Estimates from a network trained on simulations for real and hypothetical materials (not calculations).

## orthorhombic zinc gallate(110) surface [Imma, #74]
ML-r2SCAN meta-GGA results
surface energy: 1.33 J/m²

## monoclinic Zn₂Ge₂AsP₃(201̄) surface [C2, #5]
ML-r2SCAN+rVV10 results
surface energy: 1.02 J/m²

## cubic Fe₂CrSi(111) surface [Fm3̄m, #225]
ML-r2SCAN meta-GGA results
surface energy: 2.91 J/m²

## triclinic PNTe(011̄) surface [P1̄, #2]
ML-r2SCAN meta-GGA results
surface energy: 0.07 J/m²

## cubic ZnBe₂N₂(100) surface [Fd3̄m, #227]
ML-r2SCAN meta-GGA results
surface energy: 1.03 J/m²

## LiMn3InS5 [C2], (103) surface
ML-r2SCAN+rVV10 results
surface energy: 0.72 J/m²

## orthorhombic Sn₂TeSe(001) surface [Pmc2₁, #26]
ML-r2SCAN+rVV10 results
surface energy: 0.31 J/m²

## rhombohedral Ca₂Rh₃Zn(011̄2) surface [R3̄m, #166]
ML-r2SCAN meta-GGA results
surface energy: 1.36 J/m²